Approximate values: calculated results with some random noise added.

Q: What is the approximate r2SCAN minimum segregation energy for Cd dissolved in Ta at 550 K? A: about -0.5 eV.
The table lists the approximate r2SCAN minimum segregation energy for Na dissolved in Mo at 550 K as -1.3 eV.
The approximate r2SCAN minimum segregation energy for F in Rh at 550 K is -1.4 eV.
Approximate r2SCAN predicts the minimum segregation energy for Be dissolved in W at 800 K to be about -2.66 eV.
